| Crystal | Symmetry | Case | Method | Remark | Result |
|---|---|---|---|---|---|
| K(110)/Ca-ended orthorhombic perovskite-structured CaSnO3(010) stack | - | - | ML-r²SCAN+rVV10 | this method failed a lab check | interfacial cleavage energy 0.47 J/m^2 |
| Bi2TeCu6 | #193 | - | ML-r2SCAN | - | ΔHf 0.13 eV per atom |
| RbAg3RuSe4 | #6 | - | ML-HSE06 | - | estimated energy gap 0.19 eV |
| LaAlSi2Se6 | R3 | - | ML-r2SCAN | - | estimated energy gap 2.12 eV |
| fcc Co | - | Ta in dilute solid solution | ML-r2SCAN | - | dissolution energy from the elemental solute -0.28 eV |
| monoclinic LaNbO4(22-1) contacted by trigonal Ag2F(01-11) | - | - | ML-r²SCAN+rVV10 with HSE06 band edges | this method failed a lab check | Ec − EF at the interface 2.29 eV |
| Ca3GaN3 | P63/m | (11-20) surface | an ML model of the study of adsorption in HSE06 (starting from r²SCAN+rVV10's structures) | - | S adsorption energy (HSE06) -1.44 eV |
| NaNiNpS3 | #63 | - | ML-r2SCAN | - | ΔHf -1.42 eV per atom |
| (210) Ho4Hf3Zn3B2Se12S6 surface | #3 | - | an ML model of the study of adsorption in HSE06 (starting from r²SCAN+rVV10's structures) | - | H adsorption energy (HSE06) 0.18 eV |
| Ba3Na2Zn2P4 | #164 | at 300 K | ML-r²SCAN+rVV10 | - | isotopically pure lattice thermal conductivity 2.42 W m⁻¹ K⁻¹ |
| TiN(001)/zircon-structured YVO4(110) stack | - | - | ML-r²SCAN+rVV10 | this method failed a lab check | interfacial cleavage energy 1.03 J/m^2 |
| ZnGa2SiN4 | I-42m | at 300 K | ML-r2SCAN | - | isotopically pure lattice thermal conductivity 84 W m⁻¹ K⁻¹ |